Estimated by a model fitted to DFT

alpha-quartz SiO2, vacancy–phosphorus defect pair (Va_O–P_O); estimated HSE06 hybrid DFT; binding energy of the complex (positive if bound) for Fermi energy at mid-gap: 1.26 eV
Ge1 O2 (P42/mnm), diffusion of interstitial indium, rutile, q=+1; surrogate r2SCAN meta-GGA; migration barrier: 0.71 eV
3C-SiC (F-43m), Bi on C's site next to vanadium (V, which isn't a vacancy) on C's site; ML-HSE06 hybrid DFT (remark: shallow levels aren't counted); (2+/+) CTL above the VBM: 1.49 eV
α-Al2O3, manganese–phosphorus defect pair (Mn_i–P_Al); ML-predicted HSE06 hybrid DFT (remark: shallow levels aren't counted); (4+/3+) CTL above the VBM: 2.42 eV
fluorite CaF2, chlorine–magnesium defect pair (Cl_i–Mg_Ca); estimated HSE06 hybrid DFT (remark: shallow levels aren't counted); (+/0) CTL above the VBM: 2.51 eV
rutile (TiO2), hydrogen–lithium defect pair (H_i–Li_Ti); ML-estimated HSE06 hybrid DFT (remark: shallow levels aren't counted); (0/2-) CTL above the VBM: 0.82 eV
Si, diffusion of interstitial tungsten, q=+1; surrogate HSE06 hybrid DFT; migration barrier: 1.81 eV
zincblende Si0.5Ge0.5 (F-43m), nitrogen–boron defect pair (N_Si–B_Si), ordered alloy structure; estimated HSE06 hybrid DFT; binding energy of the complex (positive if bound) for B_Si′ + N_Si• -> (B_Si-N_Si)×: 0.3 eV